Estimated by a model fitted to DFT

| compound | symmetry | system | theory | remark | result |
|---|---|---|---|---|---|
| alpha-quartz SiO<sub>2</sub> | P3<sub>2</sub>21 | C–N defect pair (C<sub>i</sub>–N<sub>O</sub>) | ML-estimated HSE06 | shallow levels aren't counted | (0/1−) acceptor level above the valence band 5.53 eV |
| molybdenite (MoS<sub>2</sub>) | P6<sub>3</sub>/mmc | Zn–N defect pair (Zn<sub>Mo</sub>–N<sub>S</sub>) | ML-HSE06 | shallow levels aren't counted | (0/1−) acceptor level above the valence band 0.19 eV |
| GaAs | - | Ti–Cu defect pair (Ti<sub>Ga</sub>–Cu<sub>Ga</sub>) | ML-predicted HSE06 | shallow levels aren't counted | (0/1−) acceptor level above the valence band 0.22 eV |
| o-HfO<sub>2</sub> | Pca2<sub>1</sub> | P–Be defect pair (P<sub>O</sub>–Be<sub>Hf</sub>) | ML-HSE06 | shallow levels aren't counted | (1−/3−) transition level above the valence band 3.37 eV |
| beta-Ga<sub>2</sub>O<sub>3</sub> | C2/m | W–Lu defect pair (W<sub>Ga</sub>–Lu<sub>Ga</sub>) | estimated HSE06 | shallow levels aren't counted | (1+/0) donor level above the valence band 3.53 eV |
| h-BN | - | Ga–C defect pair (Ga<sub>B</sub>–C<sub>N</sub>) | ML-HSE06 | shallow levels aren't counted | (0/1−) acceptor level above the valence band 2.24 eV |
| monoclinic ZrO<sub>2</sub> | - | W–N defect pair (W<sub>Zr</sub>–N<sub>O</sub>) | surrogate HSE06 | shallow levels aren't counted | (1+/0) donor level above the valence band 3.46 eV |
| C | Fd-3m | Na–As defect pair (Na<sub>i</sub>–As<sub>C</sub>) | ML-estimated HSE06 | shallow levels aren't counted | (2+/1+) double donor level above the valence band 3.44 eV |
| HfZrO<sub>4</sub> | Pc | Ca–As defect pair (Ca<sub>Hf</sub>–As<sub>Zr</sub>), ordered alloy structure | ML-predicted HSE06 | shallow levels aren't counted | (3−/5−) transition level above the valence band 5.04 eV |
| alpha-Al2O3 | R-3c | Ge on Al's site next to interstitial Co | estimated HSE06 | shallow levels aren't counted | (3+/2+) triple donor level above the valence band 2.73 eV |
| alpha-SnO | - | Mn–Be defect pair (Mn<sub>i</sub>–Be<sub>i</sub>) | ML-HSE06 | shallow levels aren't counted | (2+/1+) double donor level above the valence band 0.53 eV |
| rhombohedral perovskite LaAlO<sub>3</sub> | - | Mo–F defect pair (Mo<sub>Al</sub>–F<sub>O</sub>) | ML-HSE06 | shallow levels aren't counted | (3+/2+) triple donor level above the valence band 2.69 eV |
| β-Si<sub>3</sub>N<sub>4</sub> | P6<sub>3</sub>/m | Li–C defect pair (Li<sub>Si</sub>–C<sub>Si</sub>) | ML-HSE06 | shallow levels aren't counted | (3−/5−) transition level above the valence band 5.36 eV |
| GaN | - | vacancy–Mg defect pair (Va<sub>N</sub>–Mg<sub>Ga</sub>) | ML-estimated HSE06 | shallow levels aren't counted | (2+/0) transition level above the valence band 0.77 eV |
| InP | - | Mn–F defect pair (Mn<sub>i</sub>–F<sub>P</sub>) | ML-HSE06 | shallow levels aren't counted | (1+/0) donor level above the valence band 1.05 eV |
| 3C-SiC | - | Zn–P defect pair (Zn<sub>C</sub>–P<sub>C</sub>) | surrogate HSE06 | shallow levels aren't counted | (1+/0) donor level above the valence band 0.77 eV |